Surrogate-model predictions

BaF₂(110) covered by Pt₆Si₅(001); ML-estimated r2SCAN+rVV10 (remark: this method failed a lab check: work of separation); work of separation: 0.79 J/m²
BP(110) covered by Sr₂Nb₂O₇(010); ML-estimated r2SCAN+rVV10; work of separation: 0.4 J/m²
R32 Ni3S2(21-31) on R-3m RbTmO2(10-14); ML-estimated r2SCAN+rVV10 (remark: this method failed a lab check: work of separation); work of separation: 0.61 J/m²
Pnnm CuSe2(010) on Fm-3m Al(111); ML-estimated r2SCAN+rVV10; work of separation: 1.34 J/m²
tetragonal GeO₂(100) covered by LiPd(101̄1); ML-estimated r2SCAN+rVV10 (remark: this method failed a lab check: work of separation); work of separation: 1.59 J/m²
HfS₂(0001) covered by PdGa(111); ML-estimated r2SCAN+rVV10 (remark: this method failed a lab check: work of separation); work of separation: 0.96 J/m²
Cu₂GeS₃(010) covered by Co₂Al₉(001); ML-estimated r2SCAN+rVV10 (remark: this method failed a lab check: work of separation); work of separation: 1.52 J/m²
HfMo₂(100) covered by PdAs₂(100); ML-estimated r2SCAN+rVV10; work of separation: 3.59 J/m²